Properties predicted by machine learning for real and hypothetical materials:

Compound & Space group & Functional & Resistivity ρ at 300 K [micro-ohm cm] \\
\hline
TaZn2 & Immm & ML-DFT-r2SCAN & 18.6 \\
CaYAuSe$_{3}$ & P2$_{1}$/m & ML-DFT-PBEsol & 71 \\
Ca$_{2}$Ir$_{4}$Ga$_{3}$Sn & P$\bar{4}$m2 & ML-DFT-r2SCAN & 34.4 \\
Ti$_{3}$Ni$_{2}$Zn & P4/mmm & ML-DFT-r2SCAN & 50 \\
ThB2 & P1 & ML-DFT-r2SCAN & 36.5 \\
Rh$_{4}$Zn$_{3}$Sb & I4/mmm & ML-DFT-r2SCAN & 4.9 \\
SrCaMg3Zn6In6 & P4/mmm & ML-PBEsol + spin-orbit coupling & 15.1 \\
In$_{2}$Ga$_{7}$ & P$\bar{3}$1m & ML-DFT-r2SCAN & 14.3 \\
LaCo$_{2}$Sb$_{2}$ & I4/mmm & ML-DFT-PBEsol & 30.7 \\
V2Co3Si2Ni & P63/mmc & ML-DFT-r2SCAN & 97 \\
Pd$_{5}$AuGe & P4/mmm & ML-DFT-PBEsol & 6.7 \\
Sr2PdCu2 & C2/c & ML-DFT-r2SCAN & 21.4 \\
MoC & P$\bar{6}$m2 & ML-DFT-r2SCAN & 9.0 \\
TiPd2Sn & Fm-3m & ML-DFT-r2SCAN & 91 \\
ZrMn4WN8 & R3 & ML-DFT-PBEsol & 131 \\
Sc3Au2Ga4 & C2/m & ML-DFT-r2SCAN & 41.6 \\